Properties predicted by machine learning (not first-principles results).

| formula | functional | remark | result |
|---|---|---|---|
| MgSe2(100) grown on ilmenite-type CaSnO3(10-14), lattice match 2 | ML-r2SCAN+rVV10 with HSE06 band edges | - | ΔEv (MgSe2 relative to CaSnO3) 2.6 eV |
| CaCl2(010) grown on InP(100) | ML-r2SCAN+rVV10 with HSE06 band edges | - | ΔEv (CaCl2 relative to InP) -2.9 eV |
| SrNb2O6(010) grown on Ge(110), lattice match 2 | ML-r2SCAN+rVV10 with HSE06 band edges | - | ΔEv (SrNb2O6 relative to Ge) -4.2 eV |
| P-3m1 MgBr2(0001) on P42/mnm GeO2(110) | ML-r2SCAN+rVV10 with HSE06 band edges | - | ΔEv (MgBr2 relative to GeO2) 1.6 eV |
| MgF2(110) grown on Cu2HgGeS4(001) | ML-r2SCAN+rVV10 with HSE06 band edges | - | ΔEv (MgF2 relative to Cu2HgGeS4) -6.1 eV |
| cubic GaN(110) grown on YPtSb(100), lattice match 3 | ML-r2SCAN+rVV10 with HSE06 band edges | - | ΔEv (GaN relative to YPtSb) -2.4 eV |
| MgO2H2(0001) grown on BeSe(111)A | ML-r2SCAN+rVV10 with HSE06 band edges | - | ΔEv (MgO2H2 relative to BeSe) -3.2 eV |
| P-3m1 CaMg2Bi2(0001) on F-43m GaAs(100) | ML-r2SCAN+rVV10 with HSE06 band edges | - | ΔEv (CaMg2Bi2 relative to GaAs) 0.5 eV |
| TcP3(100) grown on MoSe2(0001) | ML-r2SCAN+rVV10 with HSE06 band edges | - | ΔEv (TcP3 relative to MoSe2) -0.1 eV |
| tetragonal HfO2(100) grown on AlSb(110) | ML-r2SCAN+rVV10 with HSE06 band edges | - | ΔEv (HfO2 relative to AlSb) -4.3 eV |
| SrZnF4(101) grown on RuSi(100) | ML-r2SCAN+rVV10 with HSE06 band edges | - | ΔEv (SrZnF4 relative to RuSi) -4.9 eV |
| P63mc PbI2(0001) on P21/c NdPO4(001) | ML-r2SCAN+rVV10 with HSE06 band edges | 4f levels left out | ΔEv (PbI2 relative to NdPO4) 1.9 eV |